Estimates, from a fitted model

For each compound: ML-estimated Poissons ratio; ML-estimated atomic volume Ω [Å³]; ML-estimated point of fusion [kelvins]; ML-estimated total thermal conductivity [W/(m K)]; ML-estimated modulus of elasticity [GPa]
TlBr₃ (thallium(III) bromide) | 0.31 34 427 0.433 14.8
Ir3CoB2 | 0.34 11.0 1613 13.2 279
TeRh₂O₆ | 0.32 10.9 1557 17.4 234
Pr2Tc2O7 | 0.30 12.7 2067 3.38 197
Y₄C₃ | 0.31 18.3 1939 4.17 89
Zr₃Ti₂Ge₂N₃ | 0.24 13.8 2296 15.8 285
Ni₃PdB₂ | 0.33 9.7 1355 32.4 225
Y3Lu5O12 | 0.29 14.3 2618 7.2 193
La₂.₂₆Ho₀.₇₄NbO₇ | 0.27 14.3 2270 0.91 174
CsDyRu2O8 | 0.29 17.3 1190 1.91 50
La₃Fe₅O₁₂ | 0.31 12.9 1795 4.32 155
CuH₁₂Br₂O₆ | 0.31 10.3 482 1.86 26.7
Cu₂PtC₄N₄ (P2₁/c) | 0.34 16.2 634 3.24 32.7
SrHo4O7 | 0.27 14.3 2539 2.16 182
OSi₂ | 0.23 16.4 1329 20.6 109
MnPt₀.₈Ni₀.₂ | 0.29 14.2 1850 39.4 230